Machine-learning estimates, not calculations

formula; symmetry; case; theory; remark; result
zircon, ZrSiO4; -; As substituting O and migrating via a O vacancy in the -1 charge state; surrogate r2SCAN; -; long-range migration barrier 3.94 eV
wurtzite GaN; -; substitutional Ge on the Ga site as a nearest neighbour of the Zr-on-Ga substitution; surrogate HSE06; -; binding energy of the neutral pair -0.38 eV
hexagonal La2O3; -; Hf on La's site next to P on La's site; ML-estimated HSE06; -; fixed-charge binding energy for Hf_La(+1) + P_La(+2) → Hf_La–P_La(+3) 0.41 eV
germanium; -; H on Ge moving with a neighbouring V_Ge, q = 0; ML-estimated r2SCAN; -; migration barrier 1.68 eV
zinc-blende GaAs; -; Nb_Ga + V_Ga complex carrying total charge -1; surrogate HSE06; -; migration barrier 2.07 eV
α-quartz SiO2; -; Ge on the Si sublattice with Se at a site normally held by O as its nearest neighbour; estimated HSE06; shallow levels aren't counted; transition level above valence band (0/-1) 6.79 eV
monoclinic ZrO2; P21/c; Mg on Zr's site next to a vacancy of Zr; ML-HSE06; shallow levels aren't counted; 0/-2 ionization level above the VBM 1.63 eV
wurtzite AlN; -; As on N's site next to interstitial Cr; ML-predicted HSE06; -; binding energy (positive if they attract) (Fermi level at the valence band's top) -1.42 eV
CaF2; -; Cl_F–V_F complex [+1], fluorite-type; ML-estimated r2SCAN; -; kinetic barrier to long-range diffusion 1.7 eV
wurtzite BeO; -; S_O + V_O complex, q = +2; surrogate r2SCAN; -; rate-limiting migration barrier 3.4 eV
alpha-quartz GeO2; P3121; single Ga atom replacing Ge in the first coordination shell of the Ni interstitial; ML-predicted HSE06; -; binding energy (positive if they attract) (Ga_Ge(-1) + Ni_i(0) → Ga_Ge–Ni_i(-1)) 0.28 eV
cubic diamond (C); -; 1NN complex of the In_C substitutional defect with an extra Na atom between lattice sites; ML-estimated HSE06; -; binding energy (positive if they attract) (In_C(-1) + Na_i(+1) → In_C–Na_i(0)) 1.56 eV
zinc-blende SiGe; F-43m; nearest-neighbor pair of an oxygen interstitial and an aluminum atom occupying a germanium site, an ordered alloy; ML-predicted HSE06; -; binding energy for all-neutral constituents 0.54 eV
zinc-blende BAs; -; mobile interstitial H with charge +1; ML-predicted r2SCAN; -; migration barrier 0.74 eV
wurtzite ZnO; P63mc; C on the O sublattice immediately neighbouring Cd on the Zn sublattice; estimated HSE06; -; complex binding energy, C_O(0) + Cd_Zn(0) → C_O–Cd_Zn(0) 0.23 eV
InGaZnO4; P2/m; complex of Mg at a Zn site and a N_i interstitial, an ordered alloy; surrogate HSE06; -; binding energy associated with Mg_Zn(0) + N_i(0) → Mg_Zn–N_i(0) 0.15 eV